ML-r²SCAN+D3 gives amorphous As28Ga22S50 (remark: a learned potential made the glass) a formation energy of -0.35 eV per atom.